# Estimates from a network trained on simulations (not simulated directly)

[ML-r2SCAN+rVV10 with HSE06 band edges] tetragonal Sr3Ti2O7(001)/cubic MgAl2O4(100) heterojunction, lattice match 2: band offset VBM(Sr3Ti2O7) − VBM(MgAl2O4) = 1.54 eV